{"compound": "orthorhombic Ca4Al18Zn2Pd", "space_group": "Fmm2, #42", "method": "ML-r²SCAN", "reflectance at a wavelength of 450 nm [%]": 70}
{"compound": "tetragonal Y5Ni4Rh", "space_group": "P4/m, #83", "method": "ML-r²SCAN", "reflectance at a wavelength of 450 nm [%]": 45}
{"compound": "Ba2Sc4Sb", "space_group": "I4/mmm", "method": "ML-r2SCAN+rVV10", "reflectance at a wavelength of 450 nm [%]": 40}
{"compound": "monoclinic Y6P2NO3", "space_group": "C2/m, #12", "method": "ML-r2SCAN+rVV10", "reflectance at a wavelength of 450 nm [%]": 16}
{"compound": "rhombohedral La2Sc3Zn2In2Ag", "space_group": "R-3m, #166", "method": "ML-r²SCAN", "reflectance at a wavelength of 450 nm [%]": 50}
{"compound": "Mg9Zn9In6Ag2Sb3", "space_group": "Cm", "method": "ML-r²SCAN", "reflectance at a wavelength of 450 nm [%]": 73}
{"compound": "cubic CNbMn4", "space_group": "F-43m, #216", "method": "ML-r²SCAN", "reflectance at a wavelength of 450 nm [%]": 54}
{"compound": "monoclinic Y10MgIn4Ni6", "space_group": "C2/m, #12", "method": "ML-r²SCAN", "reflectance at a wavelength of 450 nm [%]": 48}
{"compound": "tetragonal ScMgSn2", "space_group": "P4/mmm, #123", "method": "ML-r²SCAN", "reflectance at a wavelength of 450 nm [%]": 57}
{"compound": "monoclinic Y3Ni2Ag4", "space_group": "C2/m, #12", "method": "ML-r²SCAN", "reflectance at a wavelength of 450 nm [%]": 54}
{"compound": "tetragonal WCuZn", "space_group": "P4/nmm, #129", "method": "ML-r²SCAN", "reflectance at a wavelength of 450 nm [%]": 57}
{"compound": "orthorhombic YSc5Ni6", "space_group": "Cmmm, #65", "method": "ML-r²SCAN", "reflectance at a wavelength of 450 nm [%]": 38}
{"compound": "tetragonal Er2WPd", "space_group": "P4/mmm, #123", "method": "ML-r²SCAN", "reflectance at a wavelength of 450 nm [%]": 48}
{"compound": "monoclinic Tb4Ta3InGe3AsRh8", "space_group": "C2/m, #12", "method": "ML-r²SCAN", "reflectance at a wavelength of 450 nm [%]": 49}
{"compound": "Mg4Pd3", "space_group": "R-3m", "method": "ML-r²SCAN", "reflectance at a wavelength of 450 nm [%]": 57}
{"compound": "SrPt5Au7", "space_group": "Imm2", "method": "ML-r²SCAN", "reflectance at a wavelength of 450 nm [%]": 50}
{"compound": "orthorhombic SrRuAl4", "space_group": "Cmcm, #63", "method": "ML-r²SCAN", "reflectance at a wavelength of 450 nm [%]": 52}
{"compound": "monoclinic Ba2Rh3Cu2", "space_group": "C2/m, #12", "method": "ML-r²SCAN", "reflectance at a wavelength of 450 nm [%]": 51}
{"compound": "orthorhombic Rh4SnSb", "space_group": "Cmcm, #63", "method": "ML-r²SCAN", "reflectance at a wavelength of 450 nm [%]": 56}
{"compound": "monoclinic La3BaO3", "space_group": "C2/m, #12", "method": "ML-r²SCAN", "reflectance at a wavelength of 450 nm [%]": 24}
{"compound": "tetragonal Al4CuIn3", "space_group": "P4/mmm, #123", "method": "ML-r²SCAN", "reflectance at a wavelength of 450 nm [%]": 86}
{"compound": "tetragonal HfPd5O4", "space_group": "P4/mmm, #123", "method": "ML-r²SCAN", "reflectance at a wavelength of 450 nm [%]": 35}
{"compound": "cubic NbGa7", "space_group": "Fm-3m, #225", "method": "ML-r²SCAN", "reflectance at a wavelength of 450 nm [%]": 68}
{"compound": "Hf5Ni4Al", "space_group": "P4/m", "method": "ML-r²SCAN", "reflectance at a wavelength of 450 nm [%]": 50}
{"compound": "tetragonal BaCoIrAs2", "space_group": "I-4m2, #119", "method": "ML-r²SCAN", "reflectance at a wavelength of 450 nm [%]": 36}
{"compound": "Zr4Mn9Ga2Pd9", "space_group": "Cmmm", "method": "ML-r²SCAN", "reflectance at a wavelength of 450 nm [%]": 50}
{"compound": "tetragonal La2Ru4GaSi3", "space_group": "P-4m2, #115", "method": "ML-r²SCAN", "reflectance at a wavelength of 450 nm [%]": 48}
{"compound": "YZr2InB", "space_group": "R3m", "method": "ML-r²SCAN", "reflectance at a wavelength of 450 nm [%]": 48}
{"compound": "Co6Cu9Mo11IrAu", "space_group": "Pmm2", "method": "ML-r²SCAN", "reflectance at a wavelength of 450 nm [%]": 61}
{"compound": "hexagonal Hf3RhCu2Al3", "space_group": "P-62m, #189", "method": "ML-r²SCAN", "reflectance at a wavelength of 450 nm [%]": 46}
{"compound": "tetragonal BaNiCuN2", "space_group": "I-4m2, #119", "method": "ML-r²SCAN", "reflectance at a wavelength of 450 nm [%]": 27}
{"compound": "orthorhombic Mn2Al3Mo6Pt20Rh", "space_group": "Pbam, #55", "method": "ML-r²SCAN", "reflectance at a wavelength of 450 nm [%]": 61}